Estimates for ideal, clean interfaces

the ZrAl3(001) (I4/mmm)/CuAlTe2(001) (I-42d) interface was studied in surrogate r2SCAN+rVV10 (remark: this method failed a lab check: work of separation), where its work of separation equals 1.39 J/m².
Within surrogate r2SCAN+rVV10, the Ta3B2(110) (P4/mbm)/SrAu2O4(112) (I4_1/a) interface (remark: this method failed a lab check: work of separation) is found to have a work of separation of 6.13 J/m².
C2/c Cu6Sn5(001) on P6/mmm LaCu2(10-11) was studied in surrogate r2SCAN+rVV10, where its work of separation equals 2.33 J/m².
the MgSe(100) (Fm-3m)/SrTiO3(110) (Pm-3m) interface was studied in surrogate r2SCAN+rVV10, where its work of separation equals 0.88 J/m².
Within surrogate r2SCAN+rVV10, Fm-3m TiC(100) on R-3c AlF3(01-12) (remark: this method failed a lab check: work of separation) is found to have a work of separation of 0.4 J/m².
Within surrogate r2SCAN+rVV10, P63/mmc InSe(0001) on C2/c CaAl4O7(110) is found to have a work of separation of 0.44 J/m².
Fm-3m Ir(111) on Fd-3m ZnAl2S4(110) was studied in surrogate r2SCAN+rVV10 (remark: this method failed a lab check: work of separation), where its work of separation equals 1.56 J/m².
the Nb3Si2(111) (P4/mbm)/CuSe2(010) (Pnnm) interface was studied in surrogate r2SCAN+rVV10, where its work of separation equals 3.19 J/m².
the ZnSnSb2(101) (I-42d)/CuBSe2(101) (I-42d) interface was studied in surrogate r2SCAN+rVV10, where its work of separation equals 0.99 J/m².
Within surrogate r2SCAN+rVV10, P63/mmc PdTe(0001) on P42/mnm MgF2(100) (remark: this method failed a lab check: work of separation) is found to have a work of separation of 0.23 J/m².
Within surrogate r2SCAN+rVV10, ζ-Fe2N-type Mo2C(110) with a Pd(001) overlayer (remark: this method has passed no lab check, and failed one on pairs that react) is found to have a work of separation of 4.21 J/m².
the Y2C(10-14) (R-3m)/CuAl2(211) (I4/mcm) interface was studied in surrogate r2SCAN+rVV10, where its work of separation equals 2.51 J/m².
CuZn(110) on WB(112) (α-MoB structure) was studied in surrogate r2SCAN+rVV10 (remark: this method has passed no lab check, and failed one on pairs that react), where its work of separation equals 3.2 J/m².
Within surrogate r2SCAN+rVV10, Pm-3m SrHg(100) on I4/m Hf5Te4(110) is found to have a work of separation of 1.12 J/m².
Within surrogate r2SCAN+rVV10, Pm-3m Ni3Si(100) on Fm-3m Pd(110) is found to have a work of separation of 4.18 J/m².
the MoB(001) (I4_1/amd)/IrGe4(0001) (P3_121) interface was studied in surrogate r2SCAN+rVV10, where its work of separation equals 2.81 J/m².